Within ML-r2SCAN, CaLaMn17 in P3 is found to have an ω_p of 1.1 eV.